compound  space group  functional  remark  result
In0.4375Ga0.5625P0.3125Sb0.6875/GaAs heterojunction grown on Al0.625Ga0.375P(001)  -  ML-HSE06 + SOC  this method failed a lab check  CBO (GaAs − In0.4375Ga0.5625P0.3125Sb0.6875) 0.43 eV
Sr2ZnF7  C2/m  ML-DFT (r2SCAN)  -  CBM effective mass 11.3 m_e